Surrogate-model predictions for materials that may not exist (not simulated directly)

Task: estimate the ML-r2SCAN+rVV10 result for Cl2 Sn1 Y2 (space group R3̄m).
Answer: m_e* along c 1.76 m_0

Q: What does ML-HSE06 give for Bi2 Rb1 Se6 Th1 (space group P2₁/c)?
A: The predicted direct band gap with SOC is 1.36 eV.

Task: estimate the ML-r2SCAN+U result for Ca1 Mn1 O6 Sr1 Ti1 (space group P2₁).
Answer: predicted minimum direct energy gap 1.78 eV

Task: estimate the ML-r2SCAN+rVV10 result for Cu1 In3 Po6 Zn2 (space group Pmn2₁).
Answer: DFT+SOC formation energy -0.14 eV/atom